Calculated results with some random noise added

approximate r²SCAN gives interstitial W (W_i) diffusion in ordered zinc-blende SiGe (F-43m) (neutral) (remark: At the highest saddle the closed shell isn't the lowest electronic state; If the spin changes on the way, to 2 unpaired electrons, the barrier in r2SCAN could be as low as 2.16 eV; If the spin changes on the way, to 2 unpaired electrons, the barrier in HSE06 could be as low as 2.18 eV; If the spin changes on the way, to 4 unpaired electrons, the barrier in r2SCAN in the smaller cell could be as low as 2.20 eV) a migration barrier (in all three dimensions) of 2.86 eV.
approximate r²SCAN predicts that interstitial Co (Co_i) diffusion in diamond-cubic Si (Fd-3m) (neutral, unpaired electrons: 1) has a migration barrier (in all three dimensions) of 0.03 eV.
approximate r²SCAN predicts that interstitial Na (Na_i) diffusion in bixbyite In2O3 (Ia-3) (+1 charge state) has a migration barrier (in all three dimensions) of 0.87 eV.
approximate r²SCAN gives Ta migration by the interstitial mechanism in ZrO2 (P21/c) (monoclinic, charge +2, unpaired electrons: 1) a migration barrier (along [1 0 1]) of 2.51 eV.